Estimated by a model fitted to DFT

{"compound": "P63/mmc Pt2B(0001) on I4/mmm Y2BiO2(103)", "method": "surrogate r²SCAN+rVV10", "work of separation (WoS) [J m⁻²]": 2.19}
{"compound": "NbP(103) [I41md] on top of HgIn(01-12) [R-3m]", "method": "surrogate r²SCAN+rVV10", "work of separation (WoS) [J m⁻²]": 1.31}
{"compound": "LaCuO3(01-12) [R-3c] on top of TaNi2(112) [I4/mmm]", "method": "surrogate r²SCAN+rVV10", "work of separation (WoS) [J m⁻²]": 6.15}
{"compound": "ScAl3(111) [Pm-3m] on top of BaAl2O4(0001) [P6322]", "method": "surrogate r²SCAN+rVV10", "remark": "this method failed a lab check: work of separation", "work of separation (WoS) [J m⁻²]": 1.61}